Machine-learning estimates for possibly hypothetical materials (not first-principles results):

When a (010)-oriented Mo4PtAlC2 surface (space group C222) is calculated with ML-r²SCAN, the specific surface energy is 2.22 J m⁻².
We ran ML-r²SCAN+rVV10 on H7C9SO (space group Ima2) and found that its valence-band hole effective mass is 4.7 mₑ.
When Ba2Y2O5 (space group P4/mmm) is calculated with ML-r²SCAN+U, the ion-clamped dielectric constant is 3.90.
When the (010) surface of SnZrO4 (space group P21/c) (from the bulk band edges) is calculated with ML-HSE06, the ionization potential is 8.71 eV.